{"compound": "Mg12In3Bi(110)", "space_group": "P4/mmm", "method": "ML-DFT (r2SCAN)", "workfunction [eV]": 3.70}
{"compound": "Ta7Ge23Pt10", "space_group": "P-6m2", "method": "ML-DFT-PBEsol", "compression modulus [GPa]": 157}
{"compound": "Ru3SeS5", "space_group": "P212121", "method": "ML-r2SCAN+rVV10", "shear modulus [GPa]": 114}
{"compound": "glassy Zn65Se35 (at.%)", "method": "ML-r2SCAN with HSE06's shift", "remark": "a learned potential made the glass; this method failed a lab check", "predicted optical band gap Eg from the Tauc plot [eV]": 1.62}
{"compound": "MgS/Cd0.4375Mg0.5625S on GaAs(001)", "method": "ML-HSE06 + spin-orbit coupling", "remark": "this method failed a lab check", "Ec(Cd0.4375Mg0.5625S) - Ec(MgS) [eV]": -0.78}
{"compound": "Al0.125Ga0.875As0.375Sb0.625/In0.3125Ga0.6875As on GaAs(001)", "method": "ML-HSE06 + spin-orbit coupling", "remark": "this method failed a lab check", "Ec(In0.3125Ga0.6875As) - Ec(Al0.125Ga0.875As0.375Sb0.625) [eV]": -0.53}
{"compound": "glassy (La2O3)0.538(Nb2O5)0.349(SiO2)0.113", "method": "ML-r2SCAN+rVV10", "remark": "a learned potential made the glass", "E [GPa]": 78}
{"compound": "LaRh2Zn2Ga", "space_group": "P-3m1", "method": "ML-DFT (r2SCAN)", "shear modulus [GPa]": 35.6}
{"compound": "bilayer HfSeTe", "method": "ML-r2SCAN+rVV10", "remark": "this method failed a lab check", "work of separation [J/m²]": 0.292}
{"compound": "ScZn3As3", "space_group": "P63mc", "system": "Zn on As's site", "method": "ML-r2SCAN+rVV10 with HSE06 band edges", "remark": "further charges may be stable", "acceptor level (0/1-) above Ev [eV]": 0.26}
{"compound": "Lu3Pt/Al2O3 stack, interfacial oxygen 4.5 nm⁻²", "method": "ML-DFT (r2SCAN)", "remark": "a learned potential made the glass", "work per unit area to separate the interface without relaxation [J/m²]": 3.64}
{"compound": "Ca(BF4)F", "space_group": "C2/c", "method": "ML-DFT (r2SCAN)", "CBM effective mass [m_0]": 0.69}
{"compound": "amorphous Ir52C48 at 2.627 g/cm³", "method": "ML-DFT (r2SCAN)", "remark": "a learned potential made the glass", "dielectric constant κ (static)": 16.1}
{"compound": "Ti (0001) deposited on SnO2 (110) (rutile type)", "method": "ML-r2SCAN+rVV10", "remark": "this method failed a lab check", "work of separation [J/m²]": 4.74}
{"compound": "W2H5N3S2", "space_group": "P2_12_12_1", "method": "ML-r2SCAN+rVV10", "CBM effective mass [m_0]": 1.45}
{"compound": "ZnCuBi", "space_group": "P6_3mc", "method": "ML-DFT (r2SCAN)", "plasma frequency ωp [eV]": 4.81}